Estimates for ideal, clean interfaces

* cubic Sc3InN(110)/orthorhombic NdRhO3(100): estimated r2SCAN+rVV10 (remark: this method failed a lab check: work of separation) work per unit area to separate the interface into two free surfaces 4 J/m^2
* hexagonal MgTe(10-10)/rhombohedral NaHF2(11-20): estimated r2SCAN+rVV10 work per unit area to separate the interface into two free surfaces 0.5 J/m^2
* Fm-3m ScSe(100) on Fm-3m ScB12(100): estimated r2SCAN+rVV10 work per unit area to separate the interface into two free surfaces 2.3 J/m^2
* tetragonal TaMoN(001)/cubic YAg(110): estimated r2SCAN+rVV10 work per unit area to separate the interface into two free surfaces 2 J/m^2
* cubic V3Si(110)/rhombohedral Al2O3(01-12): estimated r2SCAN+rVV10 (remark: this method failed a lab check: work of separation) work per unit area to separate the interface into two free surfaces 2.3 J/m^2
* Cmcm V2B3(010) on F-43m GaSb(110): estimated r2SCAN+rVV10 (remark: this method failed a lab check: work of separation) work per unit area to separate the interface into two free surfaces 2.8 J/m^2
* tetragonal NbPd3(112)/hexagonal YCu5(10-10): estimated r2SCAN+rVV10 work per unit area to separate the interface into two free surfaces 3.3 J/m^2
* cubic LaSe(100)/monoclinic CuAl(11-2): estimated r2SCAN+rVV10 work per unit area to separate the interface into two free surfaces 1.5 J/m^2
* tetragonal Ti2N(110)/trigonal Pd3P2S8(0001): estimated r2SCAN+rVV10 (remark: this method failed a lab check: work of separation) work per unit area to separate the interface into two free surfaces 4 J/m^2
* hexagonal Ta2GaC(0001)/cubic Ta(111): estimated r2SCAN+rVV10 work per unit area to separate the interface into two free surfaces 4.5 J/m^2
* hexagonal SrAgP(10-14)/orthorhombic As2O5(100): estimated r2SCAN+rVV10 work per unit area to separate the interface into two free surfaces 2.4 J/m^2
* cubic NdZn(110)/cubic Ca2Ta2O7(110): estimated r2SCAN+rVV10 (remark: this method failed a lab check: work of separation) work per unit area to separate the interface into two free surfaces 1.2 J/m^2
* hexagonal Zr(0001)/cubic MgAu(100): estimated r2SCAN+rVV10 work per unit area to separate the interface into two free surfaces 3.2 J/m^2
* cubic LaH2(111)/cubic InP(110): estimated r2SCAN+rVV10 (remark: this method failed a lab check: work of separation) work per unit area to separate the interface into two free surfaces 1.5 J/m^2
* tetragonal Gd2BiO2(001)/cubic ZrRh3(111): estimated r2SCAN+rVV10 work per unit area to separate the interface into two free surfaces 3.1 J/m^2
* tetragonal Ga2Te5(101)/tetragonal Ga2AsP(112) [zincblende (110)]: estimated r2SCAN+rVV10 work per unit area to separate the interface into two free surfaces 0.9 J/m^2